# Estimates from a network trained on simulations for known or invented materials

When the (001) surface of Pt2SeS (P-4m2) is calculated with ML-r²SCAN, the ionization energy is 5.68 eV.

We ran ML-r²SCAN+rVV10 on the (3-1-21) face of CuZn6AlSe8 (No. 146) and found that its ionization energy is 5.47 eV.

When the (201) surface of MoTeS (P213) is calculated with ML-r²SCAN+rVV10, the ionization energy is 5.04 eV.

We ran ML-r²SCAN on the (21-31) face of LiGaTiGeO6 (No. 146) and found that its ionization energy is 7.18 eV.